Estimates from a network trained on simulations for real and hypothetical materials (not first-principles results):

Within an ML model of a learned potential, amorphous As51La33Mg9Sc7 oxide is found to have a density of 4.73 g/cm³.

Within ML-r2SCAN, the (102) facet of orthorhombic BaFe4As4 in No. 25 is found to have a work function of 4.07 eV.

Within ML-r2SCAN+rVV10, orthorhombic Sr3Al2P4 in No. 58 is found to have an estimated band gap of 1.18 eV.

Within ML-r2SCAN, triclinic AlSi in No. 2 is found to have a plasma frequency of 4.70 eV.

amorphous Si0.53Al0.26Ta0.11Ti0.1Ox was studied in ML-r2SCAN (remark: a learned potential made the glass), where its estimated gap with tail states equals 3.22 eV.

a stack of two NiS monolayers was studied in ML-r2SCAN+rVV10 (remark: this method failed a lab check), where its work of separation equals 0.454 J/m².

RbGdP4O12 in P21/c was studied in ML-HSE06, where its estimated band gap equals 7.50 eV.

rhombohedral ordered Cs0.5K0.5Al0.5In0.5Se2 in No. 146 was studied in ML-r2SCAN, where its energy of formation equals -1.20 eV per atom.

amorphous SiO2/HfO2 with an oxide layer of 50% Ba and 50% U was studied in ML-r2SCAN (remark: a learned potential made the glass; this method failed a lab check; the HfO2 is largely crystalline), where its threshold shift equals -0.599 V.

hexagonal Ca2MgIn5Ag12 in No. 174 was studied in ML-r2SCAN, where its estimated band gap equals 0.00 eV.

Within ML-r2SCAN+rVV10, a stack of two PtTe monolayers (remark: this method failed a lab check) is found to have a work of separation of 0.712 J/m².

Pd migration by the vacancy mechanism in Pd(CO3)2 in P21/c (charge: 2, path: the easiest) was studied in ML-HSE06 on a learned potential's paths, where its migration barrier equals 2.21 eV.